Predictions of a model fitted to DFT for materials that may not exist (not simulated directly)

| crystal | symmetry | case | method | result |
|---|---|---|---|---|
| Sn3(AsO4)F3 | R3 | - | ML-r2SCAN | hole mass 4.5 m_e |
| Fr2Sr2CuBrClO3 | P21 | - | ML-r2SCAN+rVV10 | hole mass 7.8 m_e |
| Cs4PoO5 | I4 | - | ML-r2SCAN, averaged at 300 K, over all directions | mean hole mass 13.9 mₑ |
| SbTeCl | P3m1 | carriers: holes | ML-HSE06 with spin-orbit coupling where it matters, averaged at 300 K | mean hole mass in HSE06 0.54 mₑ |
| Cs3CuCl5 (cesium copper chloride) | I422 | - | ML-r2SCAN+U+rVV10 | hole mass 7.0 m_e |
| KRbTe3IrO12 | C2/m | - | ML-r2SCAN | hole mass 3.4 m_e |
| ordered Mg0.5Zn0.5Te | Pmn21 | - | ML-r2SCAN+rVV10 | hole mass 0.70 m_e |
| BaMnSeF | P4/nmm | - | ML-r2SCAN | hole mass 1.98 m_e |
| ordered Hg0.25Cd0.75Te | Pmn21 | - | ML-r2SCAN+rVV10 | hole mass 0.67 m_e |
| Y2ZnMnO6 | C2/m | - | ML-r2SCAN+U | hole mass 1.94 m_e |
| C30H20Cd3N14S12 | P-1 | - | ML-r2SCAN+rVV10 | hole mass 11.7 m_e |
| Ti3O3P2 | Cmcm | - | ML-r2SCAN | hole mass 0.45 m_e |